These calculated values have been blurred a little, so none is exact

| formula | symmetry | system | theory | remark | result |
|---|---|---|---|---|---|
| 4H-SiC | - | vacancy left by a missing Si atom as a nearest neighbour of the F_C substitutional defect | approximate HSE06 | v_Si can rearrange into a lower defect | binding energy (attraction positive) for F_C(0) + v_Si(-3) → F_C–v_Si(-3) 4.34 eV |
| α-Al2O3 | R-3c | Mg on Al's site next to Mg on Al's site | approximate HSE06 | - | binding energy of the complex formed via Mg_Al(0) + Mg_Al(0) → Mg_Al–Mg_Al(0) 0.75 eV |
| m-HfO2 | - | first-neighbour pair formed by interstitial N and N at an interstitial site | approximate HSE06 | N_i can rearrange into a lower defect | fixed-charge binding energy for N_i(-1) + N_i(0) → N_i–N_i(-1) 2.39 eV |
| wurtzite GaN | P63mc | P_N-Si_Ga pair | approximate HSE06 | - | binding energy (attraction positive) for P_N(0) + Si_Ga(+1) → P_N–Si_Ga(+1) -0.1 eV |